| Crystal | Symmetry | System | Method | Site-exchange energy for two neighboring atoms [eV] |
|---|---|---|---|---|
| NbInSr2O6 | Fm-3m, cubic | paired In-on-Nb and Nb-on-In antisites, charge: 0 | ML-DFT (r2SCAN) | 0.9 |
| Y2TiO5 | Pnma | Y and Ti on each other's sites, charge: 0 | ML-DFT (r2SCAN) | 3.0 |
| Ca2SiO4 | Pnma, orthorhombic | paired Ca-on-Si and Si-on-Ca antisites, charge: 0 | ML-DFT (r2SCAN) | 4.7 |
| Ni2SrGe2 | I4/mmm, tetragonal | paired Ge-on-Ni and Ni-on-Ge antisites, charge: 0 | ML-DFT (r2SCAN) | 1.8 |
| HfBaSi2O7 | R32, rhombohedral | paired Ba-on-Si and Si-on-Ba antisites, charge: 0 | ML-DFT (r2SCAN) | 7.1 |
| HgLa2BaS5 | I4/mcm, tetragonal | paired Ba-on-La and La-on-Ba antisites, charge: 0 | ML-DFT (r2SCAN) | 1.0 |
| Hf2ON | Imm2 | Hf and N on each other's sites, charge: 0 | ML-DFT (r2SCAN) | 8.9 |
| Al7Ca6N16 | I-43d, cubic | paired Al-on-Ca and Ca-on-Al antisites, charge: 0 | ML-DFT (r2SCAN) | 3.3 |
| Pt8IrGa3Cr4 | P3, trigonal | paired Cr-on-Ga and Ga-on-Cr antisites, charge: 0 | ML-DFT (r2SCAN) | 0.3 |
| CaBaS2 | Pnma, orthorhombic | paired Ba-on-Ca and Ca-on-Ba antisites, charge: 0 | ML-DFT (r2SCAN) | 1.3 |
| LaPtSnSi | P21/m | Si and Pt on each other's sites, charge: 0 | ML-DFT (r2SCAN) | 0.9 |
| RuBi2YO8 | Cmmm, orthorhombic | paired Y-on-O and O-on-Y antisites, charge: 0 | ML-r²SCAN+U | 5.3 |